ML-r²SCAN gives NbAl<sub>4</sub>V<sub>3</sub>Sn<sub>2</sub>Ge<sub>8</sub> (space group C2, No. 5) an interband imaginary permittivity ε″ at 2 eV of 28.7. ML-r²SCAN predicts that Er<sub>4</sub>Al<sub>3</sub>Co (space group Cmcm, No. 63) has an interband imaginary permittivity ε″ at 2 eV of 18.3. ML-r²SCAN gives Ca3Ge4O3 (space group I4mm) an interband imaginary permittivity ε″ at 2 eV of 5.15. ML-r²SCAN gives Sc2AsO2 (space group I4/mmm) an interband imaginary permittivity ε″ at 2 eV of 0.350.